Estimates, from a fitted model

# ML-estimated dielectric constant; ML-estimated Debye temperature θ_D [K]; ML-estimated electronic permittivity; ML-estimated thermal conductivity [W/m·K]; ML-estimated average volume per atom [Å³/atom]
ScCa4B3O10: 10.7 570 3.04 2.62 11.94
CaBa3WS7: 14.4 230 5.3 0.75 26.5
CdH2: 13.5 240 5.2 3.70 12.43
LaSbSe2S (P4/nmm, No. 129): 49.7 210 14.5 1.02 26.5
GeTeSO6: 10.3 320 3.43 2.72 13.75
AgRbSe: 10.5 180 5.4 0.88 28.4
ZnHfS3: 21.5 260 6.6 1.89 21.3
Gd6Fe4TeO18: 24.2 450 4.96 3.14 12.02
Ca4ErCo0.15B2.85O10: 10.3 500 2.98 2.29 12.32
Cs2NaPO4: 8.1 250 2.60 0.80 18.10
CoBr: 7.4 170 4.90 3.02 21.9
As2Fe4SeO10: 10.0 400 3.77 2.41 12.49
BaYbGe2Al2O2N5: 13.0 480 4.30 4.78 13.24
MgAgClO (P4/nmm, No. 129): 9.7 280 3.75 2.52 15.91
Ba0.1Ca0.9F2: 7.3 460 2.08 4.91 14.14
Sr2BeTeO6: 14.6 500 3.53 3.00 11.65
SrMg2P2: 12.5 420 6.9 6.9 23.2
MnTeMoO6: 14.4 320 4.43 1.70 13.60
Mg0.3Fe0.7Cr2S4: 14.4 380 9.7 2.94 18.01
Li5CoO4: 9.0 620 3.53 5.1 9.13
SrSbFeO5: 14.1 420 3.89 3.78 13.44
Ba2SrB2O6: 10.6 300 3.10 2.14 14.70
SrHf0.26Ti0.74O3: 163 500 4.94 4.60 12.34
CdSn0.08Se0.92: 11.2 180 6.6 2.64 28.0